Estimated by a model fitted to DFT

Calculations on the Sc_Si-C_i complex in silicon with ML-predicted HSE06 yield a binding energy with the Fermi level at mid-gap of 1.18 eV.

Calculations on La on W's site next to Mo on W's site in 2H-WS2 with surrogate HSE06 (remark: shallow levels aren't counted) yield a -1/-2 charge-state transition energy above the VBM of 0.98 eV.

With ML-HSE06, we obtain for an extra, interstitial Fe atom beside Fe substituting for In in bixbyite In2O3 in Ia-3 a binding energy of the 0 complex of 1.02 eV.

Calculations on a complex of substitutional Be on the Ga site and a single Te atom replacing As at nearest-neighbour separation in zinc-blende GaAs in F-43m with ML-HSE06 yield an energy gain upon Be_Ga(-1) + Te_As(+1) → Be_Ga–Te_As(0) of 0.48 eV.

Calculations on the Ge_La-Ni_i complex in hexagonal La2O3 in P-3m1 with surrogate HSE06 yield a binding energy with the Fermi level at the conduction band's bottom of 0.87 eV.

With ML-HSE06, we obtain for an arsenic atom occupying a gallium site paired with sulfur substituting for oxygen in InGaZnO4 in P2/m (an ordered alloy) (remark: shallow levels aren't counted) a transition level above valence band (+4/+2) of 0.41 eV.

Calculations on Cu at a Si site next to P in place of one Si atom in ZrSiO4 in I41/amd with ML-estimated HSE06 yield a reaction energy gain for Cu_Si(-3) + P_Si(+1) → Cu_Si–P_Si(-2) of 1.03 eV.

Calculations on the nearest-neighbour configuration of In on the Ti sublattice and the H interstitial in rutile TiO2 in P42/mnm with ML-predicted HSE06 yield a Fermi-level-dependent binding energy at mid-gap of 0.07 eV.

With surrogate HSE06, we obtain for Li at a site normally held by Al adjacent to substitutional P on the Al site in zinc-blende AlAs (remark: shallow levels aren't counted) a transition level above valence band (+1/0) of 0.17 eV.

Calculations on Pt_Au–V_Au pair in Au in Fm-3m (fcc) with surrogate r2SCAN yield a kinetic barrier to long-range diffusion of 1.09 eV.

Calculations on Sr in place of one Y atom next to Ti substituting for Y in cubic Y2O3 with ML-HSE06 (remark: shallow levels aren't counted) yield a ε(-1/-2) referenced to the valence band edge of 5.3 eV.

Calculations on the first-neighbour pair formed by the Sc-on-Zr substitution and Ba on the Hf sublattice in HfZrO4 in Pc (an ordered alloy) with ML-HSE06 (remark: shallow levels aren't counted) yield a 0/-1 ionization level above the VBM of 1.01 eV.

With surrogate HSE06, we obtain for interstitial C next to interstitial vanadium (V, which isn't a vacancy) in h-BN in P63/mmc a binding energy E_b for (C_i-vanadium_i)²⁺ formed from C_i⁰ + vanadium_i²⁺ (positive means attraction) of 1.66 eV.

With ML-HSE06, we obtain for a single Be atom replacing Si as a nearest neighbour of I on the Si sublattice in SiGe, ordered as zinc blende (the real alloy is random) a complex binding energy with E_F at mid-gap of 1.1 eV.

With surrogate HSE06, we obtain for Y replacing a Zr atom beside substitutional Mg on the Zr sublattice in baddeleyite (ZrO2) an equilibrium binding energy at the host's own trapped hole's level of 0.72 eV.

With estimated r2SCAN, we obtain for Sb_i carrying total charge +5 in quartz-type GeO2 a migration barrier of 1.59 eV.

With ML-HSE06, we obtain for a complex of substitutional hafnium on the gallium sublattice and a silicon atom occupying a gallium site in zinc-blende GaP a Fermi-level-dependent binding energy at the conduction band's bottom of -0.21 eV.

With surrogate r2SCAN, we obtain for the interstitial As atom, q = -1 in diamond a migration barrier of 4.99 eV.

With ML-HSE06, we obtain for a nearest-neighbor pair of interstitial fluorine and iron replacing a gallium atom in β-Ga2O3 in C2/m a binding energy of the pair in charge state +1 of 0.31 eV.

With ML-predicted HSE06, we obtain for substitutional P on the O site in the first coordination shell of an extra O atom between lattice sites in B4 ZnO a binding energy (Fermi level at the conduction band's bottom) of 0.39 eV.

With estimated HSE06, we obtain for the P vacancy paired with N occupying one P site at nearest-neighbour distance in ZB InP (remark: shallow levels aren't counted) a +1/-1 level, VBM-referenced of 1.07 eV.

With surrogate HSE06, we obtain for Cu in place of one Al atom paired with a Fe atom occupying an Al site in θ-Al2O3 (remark: shallow levels aren't counted) a 0/-1 level relative to the VBM of 1.6 eV.

Calculations on the +2 state of Mo interstitial in SiC in F-43m (3C) with surrogate HSE06 yield an energy barrier for diffusion (excluding formation) of 2.7 eV.

Calculations on a single Al vacancy in the first coordination shell of I on the N sublattice in wurtzite AlN in P63mc with surrogate HSE06 (remark: shallow levels aren't counted) yield a transition level above valence band (0/-1) of 2.84 eV.

Calculations on S migration by the vacancy mechanism in Si2N2O in Cmc21 (orthorhombic, on N's site, paired with a vacancy of N, charge 0) with ML-estimated r2SCAN yield a migration barrier of 4.7 eV.

Calculations on a Cu atom at an interstitial site beside substitutional F on the O sublattice in polar orthorhombic HfO2 in Pca21 with ML-predicted HSE06 (remark: shallow levels aren't counted) yield a +2/0 charge-state transition energy above the VBM of 4.67 eV.

With surrogate HSE06, we obtain for one Mn atom in place of a host B atom next to C occupying one As site in cubic BAs (remark: shallow levels aren't counted) a transition level above valence band (0/-1) of 0.14 eV.

With surrogate HSE06, we obtain for Mg at a Mo site paired with Ta replacing a Mo atom in bulk 2H-MoS2 (remark: shallow levels aren't counted) a -3/-4 level relative to the VBM of 1.38 eV.

Calculations on zirconium migration by the interstitial mechanism in YOF in R-3m (rhombohedral, charge +2) with surrogate r2SCAN yield a migration barrier of 2.08 eV.

With surrogate r2SCAN, we obtain for the Cd_Si–V_Si complex in TiSi2 (C54) a diffusion barrier of 1.36 eV.

Calculations on the nearest-neighbour configuration of Cu at an interstitial site and H at an interstitial site in alpha-quartz SiO2 in P3221 with surrogate HSE06 (remark: shallow levels aren't counted) yield a +2/0 thermodynamic level (from VBM) of 3.42 eV.

With ML-HSE06, we obtain for a complex of a Cu interstitial and interstitial N in α-BeO (remark: shallow levels aren't counted) a +2/+1 thermodynamic level (from VBM) of 2.06 eV.